| crystal | symmetry | case | method | remark | result |
|---|---|---|---|---|---|
| PtPdGe2 | Pmn21 | (001) surface | ML-BEEF-vdW, on RPBE's structures | - | adsorption energy of S by BEEF-vdW -0.45 eV |
| Al | P63/mmc | isolated Y impurity | ML-DFT (r2SCAN) | - | heat of solution from its element -0.69 eV |
| Li7O2I2Br | I4/mmm | - | ML-r2SCAN+rVV10 | - | formation energy -1.74 eV/atom |
| amorphous hafnium gallium oxide (Ga/(Hf+Ga) = 0.27) | - | - | ML-r2SCAN+rVV10 | a learned potential made the glass | Young's modulus 141 GPa |
| Hf3Al on amorphous ZrO2 with 4.5 O/nm² between them | - | - | ML-DFT (r2SCAN) | a learned potential made the glass; this method failed a lab check | effective work function 3.61 eV |
| SnMgAg2Te4 | I-4 | - | ML-DFT (r2SCAN) | - | bulk modulus 40.0 GPa |
| YAl2Ag6As6Pd6 | C2 | - | ML-r2SCAN+rVV10 | - | shear modulus 26.9 GPa |
| PbTiO3/KxNa1−xSbO3 (x = 0.5) interface, pseudomorphic on BaSnO3(001) | - | - | an ML model of a dielectric-dependent hybrid + spin-orbit coupling | this method failed a lab check | hole barrier from the first layer into the second 1.31 eV |